{"formula": "YNi3 on top of 3C-SiC(001)", "xc": "ML-r2SCAN with HSE06 band edges", "remark": "this method failed a lab check", "electron barrier [eV]": 0.53}
{"formula": "YSbSe3", "sg": "No. 11", "case": "Mg atom occupying an Y lattice site, in the growth that favours it most", "xc": "ML-r2SCAN+rVV10 with HSE06 band edges", "remark": "further charges may be stable", "formation energy with Fermi level in mid gap [eV]": 0.02}